{"formula": "CaCd3S4", "sg": "P1", "xc": "ML-HSEsol", "electronic dielectric constant": 4.59}
{"formula": "NdPuO4", "sg": "C2/c", "xc": "ML-DFT (r2SCAN)", "r2SCAN high-frequency relative permittivity": 5.81}
{"formula": "TiHf2O5", "sg": "P21/c, No. 14", "xc": "ML-r2SCAN+U and HSE06", "electronic dielectric constant": 5.49}
{"formula": "BiAsO4", "sg": "C2/c", "xc": "ML-r2SCANh", "electronic dielectric constant": 4.41}
{"formula": "Ga2Na2Si4Sb2O15", "sg": "C2/c, No. 15", "xc": "ML-hybrid DFT (HSE06)", "electronic dielectric constant": 2.90}
{"formula": "Cu3ZrTeI5", "sg": "Cm", "xc": "ML-DFT (r2SCAN)", "electronic dielectric constant": 6.51}
{"formula": "SrRaCsF5", "sg": "I4/mcm, No. 140", "xc": "ML-r2SCAN and r2SCAN+rVV10", "electronic dielectric constant": 2.27}
{"formula": "GdFeGaInO6", "sg": "P21", "xc": "ML-hybrid DFT (HSE06)", "electronic dielectric constant": 4.57}
{"formula": "Rb4I2O9", "sg": "P63/mmc, No. 194", "xc": "ML-hybrid DFT (HSE06)", "electronic dielectric constant": 2.57}
{"formula": "BaMg22Zn15Te32S8", "sg": "Pmm2", "xc": "ML-DFT (r2SCAN)", "r2SCAN high-frequency relative permittivity": 5.77}
{"formula": "TaON", "sg": "P21/c, No. 14", "xc": "ML-DFT (r2SCAN)", "r2SCAN high-frequency relative permittivity": 7.99}
{"formula": "CsN2H5", "sg": "Pnma, No. 62", "xc": "ML-HSEsol", "electronic dielectric constant": 2.55}
{"formula": "SnCs2F4", "sg": "Pnma, No. 62", "xc": "ML-DFT (r2SCAN)", "r2SCAN high-frequency relative permittivity": 2.56}
{"formula": "Sr4Ba2P6Se14O7", "sg": "Amm2, No. 38", "xc": "ML-DFT (r2SCAN)", "electronic dielectric constant": 4.46}
{"formula": "CsLuMgTe3", "sg": "Cmcm", "xc": "ML-DFT (r2SCAN)", "r2SCAN high-frequency relative permittivity": 5.45}
{"formula": "Mo2Sb2O11", "sg": "P-1", "xc": "ML-hybrid DFT (HSE06)", "electronic dielectric constant": 4.59}
{"formula": "Sn2Ag2Sc6Y2S17", "sg": "P422, No. 89", "xc": "ML-hybrid DFT (HSE06)", "electronic dielectric constant": 6.36}
{"formula": "Si3B4O11", "sg": "P-1, No. 2", "xc": "ML-hybrid DFT (HSE06)", "electronic dielectric constant": 2.38}
{"formula": "Nb2SnO6", "sg": "P3, No. 143", "xc": "ML-DFT (r2SCAN)", "electronic dielectric constant": 5.44}
{"formula": "CaCd2MoSeO7", "sg": "P21/c", "xc": "ML-hybrid DFT (HSE06)", "electronic dielectric constant": 3.74}
{"formula": "GaYN2", "sg": "Pmma, No. 51", "xc": "ML-DFT (r2SCAN)", "electronic dielectric constant": 6.85}
{"formula": "Sc2ZnSe4 spinel", "xc": "ML-hybrid DFT (HSE06)", "electronic dielectric constant": 7.18}
{"formula": "Gd2O2S", "sg": "P-3m1, No. 164", "xc": "ML-DFT (r2SCAN)", "r2SCAN high-frequency relative permittivity": 4.93}
{"formula": "Cs3Na6Sr6Sb7", "sg": "Fm-3m", "xc": "ML-DFT (r2SCAN)", "r2SCAN high-frequency relative permittivity": 6.87}
{"formula": "MoInF4", "sg": "Cmcm, No. 63", "xc": "ML-DFT (r2SCAN)", "electronic dielectric constant": 3.28}
{"formula": "HfW2O8", "sg": "Ia-3", "xc": "ML-hybrid DFT (HSE06)", "electronic dielectric constant": 3.22}
{"formula": "WCaSr2O6", "sg": "Fm-3m, No. 225", "xc": "ML-hybrid DFT (HSE06)", "electronic dielectric constant": 3.79}
{"formula": "Mg2BiNF5", "sg": "P-6", "xc": "ML-DFT (r2SCAN)", "r2SCAN high-frequency relative permittivity": 2.82}
{"formula": "Yb2Mg3O5S", "sg": "P-1, No. 2", "xc": "ML-hybrid DFT (HSE06)", "electronic dielectric constant": 3.80}
{"formula": "PbIn2P4O14", "sg": "C2/c, No. 15", "xc": "ML-DFT (r2SCAN)", "electronic dielectric constant": 3.01}
{"formula": "ZrRh2Sr4O9", "sg": "P321, No. 150", "xc": "ML-DFT (r2SCAN)", "electronic dielectric constant": 4.63}
{"formula": "V2Rb3Cl9", "sg": "P63/mmc, No. 194", "xc": "ML-r2SCAN+U+rVV10 and HSE06", "electronic dielectric constant": 2.94}